Estimates, from a fitted model

ML-estimated band gap [eV]:
Eu3InS4Cl: 1.86
FeAs$_{0.95}$Si$_{0.05}$Se: 0.29
Rb$_{6}$ZnS$_{4}$: 3.00
CsCaRhI6: 1.66
BiSeCl: 1.52
Sb$_{2}$Se$_{0.41}$S$_{2.59}$: 1.48
Tl$_{2}$GePb$_{0.96}$Mg$_{0.04}$S$_{4}$ (P2$_{1}$/c, no. 14): 2.02
Na$_{2}$ZnGeTe$_{2}$Se$_{2}$: 1.38
PtGeS: 1.15
Y$_{1.99}$Ba$_{0.01}$O$_{2}$S: 4.74
Ca$_{2}$Ge$_{0.92}$As$_{0.08}$: 1.05
Mg3Sc0.04Sb1.98Te0.02: 0.87
CsSnAsS5: 2.26
Ge$_{0.59}$Pb$_{0.41}$Se: 0.81
K$_{5}$SiAs$_{3}$: 1.33
Bi2SeS2: 0.56
Gd$_{0.8}$K$_{4}$Rb$_{2}$S$_{9}$Sc$_{3.2}$: 2.73
TiCuSnO$_{4}$: 1.57
Mg$_{2}$AgGaS$_{4}$: 3.23
Ag$_{8}$GeO$_{6}$ (Pna2$_{1}$, no. 33): 1.37
Ga$_{0.1}$In$_{0.9}$N (P6$_{3}$mc, no. 186): 1.12
CsSe2O6: 3.91
AgHg2BiS4: 1.42
Sr$_{3}$Se$_{4}$: 1.89
Ba3CuTa2O9: 2.76
Be0.06Zn0.94O: 3.41
MnPbS$_{3}$: 1.06
Zr$_{0.6}$Ti$_{0.4}$Cr$_{2}$O$_{8}$: 2.13
Mg$_{6}$MnRb$_{6}$Se$_{16}$Si$_{3}$: 2.69
SnHgAg2Te4: 0.33
Sr0.3Mg0.3Pd0.012MoPb0.388O4: 3.18
LiTbO$_{2}$ (P2$_{1}$/c, no. 14): 5.55